These calculated values have been blurred a little, so none is exact.

For the pair binding energy (isolated defects minus complex) for neutral defects for the Si-Sr pair (Si_{Hf}–Sr_{Hf}) in m-hafnium(IV) oxide (remark: the host may rearrange around Si_Hf–Sr_Hf(0); the host may rearrange around Sr_Hf(0)), the approximate HSE value is about 2.1 eV.
What does approximate HSE give for the pair binding energy (isolated defects minus complex) for neutral defects of the Bi-N pair (Bi_{Ge}–N_{Ge}) in diamond-cubic germanium (Fd-3m, #227)? 1.91 eV.
Using approximate HSE06 + spin-orbit coupling, we find that the segregation energy ΔE_seg vs. bulk for C_i in the a-Ti0.50Si0.50 layer of a contact to Si (site 3, coordination 1 Ti + 3 Si, sample 1) is -0.44 eV.
For a NbPt2/AlGaN2(000-1) Schottky contact (remark: this method failed its lab check), approximate r2SCAN with HSE06 band edges gives the barrier height ΦBn as 2.6 eV.
For the change in electron Schottky barrier height for sample 2 of the a-Ti0.62(Si,Ge)0.38/Si0.5Ge0.5 junction with As-for-Ge substitution in the amorphous layer (site 5, coordination shell of 7 Ti), the approximate r2SCAN (VASP, relaxed) value is -0.04 eV.
The E_mig along [0 1 0] for Ge migration by the vacancy mechanism in Al2O3 (C2/m, θ-phase, on Al's site, paired with a vacancy of Al, charge -2), according to approximate HSE, is about 3.19 eV.
Based on approximate r2SCAN with HSE06 band edges, the barrier height ΦBn for a tantalum diboride/6H-SiC(0001) Schottky contact (remark: this method failed its lab check) is estimated at -0.05 eV.
According to approximate r²SCAN, the ΔE_seg (bulk Si → interface) for Sb incorporated on Ge or Si sites at the boundary between the Ge layer and the underlying Si(001) (0.84×10¹⁴ per cm²) equals about 0.05 eV.
Using approximate HSE, we find that the E(-2/-3) - E_VBM for the Ga-Ga pair (Ga_{Sb}–Ga_{Sb}) in cubic gallium(III) antimonide is 0.7 eV.
If approximate r2SCAN+rVV10 with HSE06 band edges is used for a vertical ZrSeS/PtSeS heterostructure of monolayers, the resulting conduction band discontinuity ΔEc (positive if higher in the top layer) is -0.4 eV.
When the vacancy-vacancy pair (v_{B}–v_{N}) in h-boron nitride (P63/mmc, #194) (remark: the host may rearrange around v_B–v_N(-2); v_B can rearrange into a lower defect) is treated with approximate r²SCAN, the pair binding energy (isolated defects minus complex) for v_{B}[-2] + v_{N}[0] → (v_{B}–v_{N})[-2] is about 5.4 eV.
Method: approximate HSE; property: pair binding energy (isolated defects minus complex) for C_{Si}[0] + v_{Si}[-1] → (C_{Si}–v_{Si})[-1]; structure: the C-vacancy pair (C_{Si}–v_{Si}) in zinc-blende Si0.5Ge0.5 (an ordered alloy) (remark: C_Si–v_Si can rearrange into a lower defect; C_Si(0) can rearrange into a lower defect); value: about 0.29 eV.
